# Surrogate-model predictions for known or invented materials

1. crystalline NiCo on an a-HfSiO4 substrate: ML-r²SCAN (remark: a learned potential made the glass; this method failed a lab check) effective work function 4.78 eV
2. HfIn on amorphous SiO2: ML-r²SCAN (remark: a learned potential made the glass; this method failed a lab check) effective work function 4.10 eV
3. LuAl on amorphous HfO2: ML-r²SCAN (remark: a learned potential made the glass; this method failed a lab check) effective work function 3.36 eV
4. CoHf on amorphous HfO2 with 4.5 O/nm² between them: ML-r²SCAN (remark: a learned potential made the glass; this method failed a lab check) effective work function 3.75 eV
5. CoSc on an a-HfO2 substrate: ML-r²SCAN (remark: a learned potential made the glass; this method failed a lab check) effective work function 3.42 eV
6. crystalline MoMn on an a-Al2O3 substrate: ML-r²SCAN (remark: a learned potential made the glass; this method failed a lab check) effective work function 4.25 eV
7. crystalline Ta3Zr on amorphous Al2O3: ML-r²SCAN (remark: a learned potential made the glass; this method failed a lab check) effective work function 3.83 eV
8. crystalline W3MoN4 on amorphous HfSiO4 with 7 O/nm² between them: ML-r²SCAN (remark: a learned potential made the glass; this method failed a lab check) effective work function 5.72 eV
9. crystalline TaOsC2 on an a-Al2O3 substrate: ML-r²SCAN (remark: a learned potential made the glass; this method failed a lab check) effective work function 4.12 eV
10. largely disordered NiPb on amorphous Al2O3 with 4.5 O/nm² between them: ML-r²SCAN (remark: a learned potential made the glass; this method failed a lab check) effective work function 4.74 eV
11. largely disordered NiAg on an a-Al2O3 substrate: ML-r²SCAN (remark: a learned potential made the glass; this method failed a lab check) effective work function 4.34 eV
12. RuTc on an a-HfO2 substrate, with 4.5 interfacial O atoms per nm²: ML-r²SCAN (remark: a learned potential made the glass; this method failed a lab check) effective work function 4.74 eV